Estimated by a model fitted to DFT

compound  symmetry  system  theory  result
α-alumina  -  iodine–titanium complex (I_O–Ti_Al)  ML-hybrid DFT (HSE06)  E_b (positive if bound) for I_O^• + Ti_Al^× ⇌ (I_O-Ti_Al)^• 0.41 eV
alpha-quartz silica  -  carbon–sodium complex (C_O–Na_Si)  ML-estimated hybrid DFT (HSE06)  E_b (positive if bound) for neutral pair from neutral constituents 6.52 eV
HfO2  Pca21  Nb on Hf's site next to Y on Hf's site  estimated hybrid DFT (HSE06)  E_b (positive if bound) for Nb_Hf^• + Y_Hf^× ⇌ (Nb_Hf-Y_Hf)^• 0.14 eV
β-silicon nitride  -  phosphorus–iron complex (P_Si–Fe_i)  estimated hybrid DFT (HSE06)  E_b (positive if bound) for P_Si^• + Fe_i^• ⇌ (P_Si-Fe_i)^•• -0.59 eV
monoclinic zirconia  P2_1/c  fluorine–iron complex (F_i–Fe_i)  estimated hybrid DFT (HSE06)  E_b (positive if bound) for F_i′ + Fe_i^••• ⇌ (F_i-Fe_i)^•• 1 eV
β-gallium oxide  C2/m  molybdenum–copper complex (Mo_Ga–Cu_i)  ML-predicted hybrid DFT (HSE06)  E_b (positive if bound) for Mo_Ga^•• + Cu_i^• ⇌ (Mo_Ga-Cu_i)^••• -0.56 eV
wurtzite aluminum nitride  -  silver–iron complex (Ag_Al–Fe_Al)  estimated hybrid DFT (HSE06)  E_b (positive if bound) for Ag_Al′′ + Fe_Al′ ⇌ (Ag_Al-Fe_Al)′′′ -0.89 eV
zinc-blende Si0.5Ge0.5  -  oxygen–lithium complex (O_Ge–Li_i), an ordered alloy  ML-predicted hybrid DFT (HSE06)  E_b (positive if bound) for O_Ge^× + Li_i^• ⇌ (O_Ge-Li_i)^• 0.84 eV
diamond cubic silicon  Fd-3m  copper–nitrogen complex (Cu_i–N_i)  estimated hybrid DFT (HSE06)  E_b (positive if bound) for Cu_i^• + N_i^• ⇌ (Cu_i-N_i)^•• 0.27 eV
rock-salt magnesium oxide  -  potassium–vacancy complex (K_Mg–V_O)  estimated hybrid DFT (HSE06)  E_b (positive if bound) for K_Mg′ + V_O^× ⇌ (K_Mg-V_O)′ 0.71 eV
HfSiO4  I41/amd  Se on O's site next to Ti on Hf's site  surrogate hybrid DFT (HSE06)  E_b (positive if bound) for neutral pair from neutral constituents 0.74 eV
wurtzite gallium nitride  -  fluorine–yttrium complex (F_N–Y_Ga)  ML-hybrid DFT (HSE06)  E_b (positive if bound) for neutral pair from neutral constituents 0.8 eV